Predictions of a model fitted to DFT (not calculations)

orthorhombic Ti2Zn2Ga (Cmmm) by ML-r2SCAN -> C11 209 GPa
tetragonal Sc3Ag2In (P4/mmm) by ML-r2SCAN -> C11 110 GPa
Y3Ag2Sc4 (C2/m) by ML-r2SCAN -> C11 89 GPa
monoclinic HfTeO4 (P2/m) by ML-r²SCAN+rVV10 -> C11 190 GPa
rhombohedral V4In2FeAsO13 (R3m) by ML-r²SCAN+U -> C11 209 GPa
cubic La10Mn13C18 (I-43m) by ML-r2SCAN -> C11 232 GPa
cubic Sc6Ta2C7 (P4332) by ML-r2SCAN -> C11 343 GPa
monoclinic Ga7Co4Ni3Ir2 (Cm) by ML-r2SCAN -> C11 301 GPa
rhombohedral C8H2Ag2O6 (R-3) by ML-r²SCAN+rVV10 -> C11 55 GPa
triclinic La2Ga3Pd7C2 (P-1) by ML-r2SCAN -> C11 187 GPa
monoclinic Y5Ni4 (C2/m) by ML-r2SCAN -> C11 90 GPa
orthorhombic La6NiZn5 (Cmmm) by ML-r2SCAN -> C11 86 GPa